# Neural-network predictions for real and hypothetical materials (not first-principles results)

Within ML-hybrid DFT (HSE06), K2BiO3 (C2/m) is found to have a predicted energy band gap of 1.21 eV.
monolayer MoSi2N4 contacted by Pt3Sn(111) was studied in ML-r2SCAN+rVV10 with HSE06 band edges (remark: this method failed a lab check), where its n-type SBH equals 0.95 eV.
SrGa2Si2 (I4/mmm) was studied in ML-DFT (r2SCAN), where its B0 equals 64 GPa.
YAlN2 (Pnma) (at T = 300 K) was studied in ML-DFT (r2SCAN), where its lattice contribution to thermal conductivity in the isotopically pure limit equals 12.9 W m-1 K-1.
CsAl3CrGa4Te3 (Pma2) was studied in ML-DFT (r2SCAN) (remark: without LO-TO splitting), where its highest optical phonon frequency at Γ equals 377 cm⁻¹.
NdNiO(PO4) (P21/c) was studied in ML-r2SCAN+U and HSE06, where its ion-clamped dielectric constant equals 3.36.
Fluorine substituting for sulfur in MgZnSSe (R3m) (growth conditions giving the lowest defect formation energy) was studied in ML-r2SCAN+rVV10 with HSE06 band edges (remark: further charges may be stable), where its formation energy with the Fermi level at midgap equals 1.16 eV.
Within ML-r2SCAN+U and HSE06, V6Co4Ni2O21 (P2_1) is found to have a static dielectric constant κ of 10.0.
PbGe5O12 (P-31m) was studied in ML-r2SCAN+rVV10, averaged at 300 K, where its mean hole effective mass mh* equals 2.53 m_0.
amorphous Ni48H23P22Al7 oxide was studied in ML-r2SCAN with HSE06's shift (remark: a learned potential made the glass; this method failed a lab check), where its predicted Tauc gap equals 4.93 eV.
V3Rh on AlGaSb2(110) was studied in ML-r2SCAN with HSE06 band edges (remark: this method failed a lab check), where its n-type SBH equals 0.44 eV.
Within ML-HSE06 + SOC, the In0.1875Al0.125Ga0.6875As/In0.25Ga0.75As0.375P0.625 interface, strained to AlP (001) (remark: this method failed a lab check) is found to have a conduction-band edge of the second layer above that of the first layer of 0.15 eV.